Machine-learning estimates, not calculations

| compound | theory | remark | result |
|---|---|---|---|
| P213 PdGa(110) on Fm-3m PbF2(110) | ML-estimated r²SCAN+rVV10 | this method failed a lab check: work of separation | interface separation energy 0.47 J m-2 |
| ScS(100) [Fm-3m] on top of BiInO3(110) [Pna21] | ML-estimated r²SCAN+rVV10 | this method failed a lab check: work of separation | interface separation energy 1 J m-2 |
| Fm-3m LiH(100) on C2/m Al2O3(100) | ML-estimated r²SCAN+rVV10 | - | interface separation energy 1.3 J m-2 |
| CsAu(110) [Pm-3m] on top of LaAlO3(110) [Pm-3m] | ML-estimated r²SCAN+rVV10 | - | interface separation energy 0.57 J m-2 |
| V2AlC(0001) [P63/mmc] on top of Cs2PtCl6(100) [Fm-3m] | ML-estimated r²SCAN+rVV10 | this method failed a lab check: work of separation | interface separation energy 0.66 J m-2 |
| YSi(010) with an Os(0001) overlayer | ML-estimated r²SCAN+rVV10 | this method has passed no lab check, and failed one on pairs that react | work of interfacial separation per unit area 3 J m-2 |
| HfGeO4(001) [I41/a] on top of La2O3(0001) [P-3m1] | ML-estimated r²SCAN+rVV10 | - | interface separation energy 1.94 J m-2 |
| Hf5Si3(10-10) [P63/mcm] on top of Si3Ge(112) [P-4m2] [diamond structure (110)] | ML-estimated r²SCAN+rVV10 | this method failed a lab check: work of separation | interface separation energy 3.54 J m-2 |
| Cmcm CaAg(001) on R-3m Sb2Te3(0001) | ML-estimated r²SCAN+rVV10 | this method failed a lab check: work of separation | interface separation energy 1.46 J m-2 |
| Nb3Sn(110) [Pm-3n] on top of AlSb(110) [F-43m] | ML-estimated r²SCAN+rVV10 | this method failed a lab check: work of separation | interface separation energy 3.15 J m-2 |
| Ni2Si(210) with a Rh(001) overlayer | ML-estimated r²SCAN+rVV10 | this method has passed no lab check, and failed one on pairs that react | work of interfacial separation per unit area 4.6 J m-2 |
| P21/c MoO2(010) on P63/mmc K3P(10-10) | ML-estimated r²SCAN+rVV10 | this method failed a lab check: work of separation | interface separation energy 0.97 J m-2 |
| I4/mcm Co2B(101) on Ibam SiS2(010) | ML-estimated r²SCAN+rVV10 | this method failed a lab check: work of separation | interface separation energy 0.97 J m-2 |
| Pmc21 AlInN2(010) [wurtzite (10-10)] on P63/mmc WS2(0001) | ML-estimated r²SCAN+rVV10 | - | interface separation energy 0.65 J m-2 |
| HfC(100) [Fm-3m] on top of Na2Te(110) [Fm-3m] | ML-estimated r²SCAN+rVV10 | this method failed a lab check: work of separation | interface separation energy 0.48 J m-2 |
| Li2O(111) [Fm-3m] on top of SrIn2O4(100) [Pnma] | ML-estimated r²SCAN+rVV10 | - | interface separation energy 1.65 J m-2 |